# Values estimated by a neural network for possibly hypothetical materials (not calculations)

Within ML-r²SCAN+rVV10 shifted to the HSE06 gap, monoclinic Ca₂RbCsP₂S₈ (space group P2₁/m) is found to have an onset of direct absorption at 1 per μm of 4.03 eV.

rhombohedral CaRb₂K₂P₂ (space group R3̄m) was studied in ML-r²SCAN+rVV10, where its electron mass (in the ab plane) equals 0.272 m_e.

monoclinic Ga₅KTe₈ (space group P2) was studied in ML-r²SCAN+rVV10 and r²SCAN, where its total infrared intensity equals 1999 km/mol.

tetragonal GaInRb₂Te₄ (space group I4̄2m) was studied in ML-r²SCAN+rVV10, where its density equals 5.12 g/cm³.